Estimated by a model fitted to DFT

The Be_Zr–Ta_Hf pair in monoclinic HfZrO₄ (No. 7) (compositionally ordered alloy) was studied in surrogate HSE06 (remark: shallow levels aren't counted), where its double donor level (2+/+) above Ev equals 0.73 eV. Within estimated HSE06, the Cuᵢ–Niᵢ pair in wurtzite GaN is found to have an E_bind for (Cuᵢ–Niᵢ)⁺ from Cuᵢ⁺ + Niᵢ⁰ (positive if bound) of 0.42 eV. Within ML-HSE06, Sr on In's site next to interstitial Cl in bixbyite In2O3 (Ia-3) is found to have an E_bind for (Sr_In–Clᵢ)⁰ from Sr_In⁻ + Clᵢ⁺ (positive if bound) of 0.72 eV. The Beᵢ–Coᵢ pair in zinc-blende GaP (No. 216) was studied in ML-predicted HSE06 (remark: shallow levels aren't counted), where its transition level (3+/+) above Ev equals 0.63 eV. The Ga_Si–In_Ge pair in zinc-blende SiGe (No. 216) (compositionally ordered alloy) was studied in ML-HSE06, where its E_bind for (Ga_Si–In_Ge)⁻ from Ga_Si⁻ + In_Ge⁻ + h⁺ (positive if bound) equals -0.17 eV. The Ge_In–N_P pair in zinc-blende InP (No. 216) was studied in ML-HSE06, where its E_bind for (Ge_In–N_P)⁰ from Ge_In⁺ + N_P⁰ + e⁻ (positive if bound) equals -0.09 eV. Within surrogate r²SCAN, diffusion of interstitial Br in zinc-blende ZnS (q = +1) is found to have a migration barrier of 0.66 eV. The As_O–Cl_O pair in wurtzite ZnO (No. 186) was studied in ML-predicted HSE06 (remark: shallow levels aren't counted), where its donor level (+/0) above Ev equals 1.26 eV. Lu on Ga's site next to Mg on Ga's site in zinc-blende GaAs (F-43m) was studied in surrogate HSE06, where its E_bind for p-type limit, EF = Ev (positive if bound) equals 0 eV. Ga on Zr's site next to S on O's site in monoclinic ZrO2 (P21/c) was studied in estimated HSE06, where its E_bind for (Ga_Zr–S_O)⁺ from Ga_Zr⁻ + S_O²⁺ (positive if bound) equals 1.82 eV. Within ML-estimated HSE06, diffusion of the S_O-V_O complex in bixbyite Y₂O₃ (q = +2) is found to have a migration barrier of 1.87 eV. Within ML-predicted r²SCAN, Sr migration by the interstitial mechanism in BN (F-43m) (zinc-blende, charge +2) is found to have a migration barrier of 2.16 eV.